Q: What does ML-r²SCAN give for yttrium iridium copper arsenide (Y$_{4}$IrCu$_{2}$As) in R$\bar{3}$m, No. 166?
A: The 11 component of the elastic stiffness tensor in Voigt notation is 141 GPa.

Q: What does ML-r²SCAN shifted to the HSE06 gap give for Na$_{4}$HReO$_{6}$ in P2$_{1}$/m, No. 11?
A: The optical anisotropy Δn in the long-wavelength limit is 0.082.